{"formula": "triclinic Rb₃Zn₃CrMo₆F₃₀", "sg": "P-1, no. 2", "xc": "ML-HSE06 hybrid DFT", "clamped-ion dielectric permittivity ε(∞)": 2.3}
{"formula": "monoclinic LiGa₅S₈", "sg": "C2, no. 5", "xc": "ML-HSE06 hybrid DFT", "clamped-ion dielectric permittivity ε(∞)": 5.1}
{"formula": "Sr2ScAl9Cr4O24", "sg": "P1", "xc": "ML-r2SCAN+U and HSE06", "clamped-ion dielectric permittivity ε(∞)": 3.8}
{"formula": "cubic NaYS₂ (sodium yttrium sulfide)", "sg": "Fd-3m, no. 227", "xc": "ML-r2SCAN meta-GGA", "clamped-ion dielectric permittivity ε(∞)": 4.8}
{"formula": "rhombohedral ZnBeTeSe", "sg": "R3m, no. 160", "xc": "ML-HSE06 hybrid DFT", "clamped-ion dielectric permittivity ε(∞)": 6.5}
{"formula": "orthorhombic Cs₂Al₂Fe₂H₁₃", "sg": "Ima2, no. 46", "xc": "ML-r2SCAN meta-GGA", "clamped-ion dielectric permittivity ε(∞)": 4.0}
{"formula": "BeAl2O4", "sg": "Pmma", "xc": "ML-r2SCAN meta-GGA", "electronic part of the relative permittivity at the r²SCAN level": 3.0}
{"formula": "RbSbCl4", "sg": "P21/c", "xc": "ML-HSE06 hybrid DFT", "clamped-ion dielectric permittivity ε(∞)": 3.2}
{"formula": "LiScV2Fe2Au2O14", "sg": "P-1", "xc": "ML-r2SCAN+U and HSE06", "clamped-ion dielectric permittivity ε(∞)": 5.6}
{"formula": "monoclinic Na₂Hg(SO₄)₂", "sg": "C2/c, no. 15", "xc": "ML-r2SCAN meta-GGA", "electronic part of the relative permittivity at the r²SCAN level": 2.7}
{"formula": "trigonal ErAgP₂Se₆", "sg": "P-31c, no. 163", "xc": "ML-r2SCAN+rVV10 and HSE06", "clamped-ion dielectric permittivity ε(∞)": 6.7}
{"formula": "HfZrPt2Ge2", "sg": "P-4m2", "xc": "ML-r2SCAN meta-GGA", "clamped-ion dielectric permittivity ε(∞)": 15}
{"formula": "orthorhombic BSGaN", "sg": "Pnnm, no. 58", "xc": "ML-r2SCAN meta-GGA", "clamped-ion dielectric permittivity ε(∞)": 5.5}
{"formula": "Li3Y4AgSe8", "sg": "R-3m", "xc": "ML-r2SCAN and HSE06", "clamped-ion dielectric permittivity ε(∞)": 6.2}
{"formula": "orthorhombic MgScYS₄", "sg": "Imma, no. 74", "xc": "ML-r2SCAN meta-GGA", "clamped-ion dielectric permittivity ε(∞)": 5.3}
{"formula": "orthorhombic SO₃ (sulfuric anhydride)", "sg": "Pbcm, no. 57", "xc": "ML-r2SCAN meta-GGA", "electronic part of the relative permittivity at the r²SCAN level": 2.4}
{"formula": "orthorhombic GdF₃ (gadolinium trifluoride)", "sg": "Pnma, no. 62", "xc": "ML-r2SCAN and HSE06", "clamped-ion dielectric permittivity ε(∞)": 2.5}
{"formula": "monoclinic Mg₃O₂S", "sg": "C2/m, no. 12", "xc": "ML-HSE06 hybrid DFT", "clamped-ion dielectric permittivity ε(∞)": 3.7}
{"formula": "orthorhombic Zr(GeN₂)₂", "sg": "P222₁, no. 17", "xc": "ML-r2SCAN meta-GGA", "electronic part of the relative permittivity at the r²SCAN level": 6.4}
{"formula": "monoclinic TaFe₉P₂O₁₉", "sg": "P2₁, no. 4", "xc": "ML-HSE06, on the structure from r2SCAN+U", "clamped-ion dielectric permittivity ε(∞)": 4.1}
{"formula": "monoclinic AcTiO₃Cl", "sg": "C2/m, no. 12", "xc": "ML-r2SCAN meta-GGA", "clamped-ion dielectric permittivity ε(∞)": 4.1}
{"formula": "Mg2TeS", "sg": "Pna21", "xc": "ML-r2SCAN and r2SCAN+rVV10", "clamped-ion dielectric permittivity ε(∞)": 4.5}
{"formula": "triclinic LiAl(IO₃)₄", "sg": "P-1, no. 2", "xc": "ML-r2SCAN meta-GGA", "electronic part of the relative permittivity at the r²SCAN level": 3.8}
{"formula": "orthorhombic BiInWO₆", "sg": "Pna2₁, no. 33", "xc": "ML-r2SCAN meta-GGA", "electronic part of the relative permittivity at the r²SCAN level": 5.5}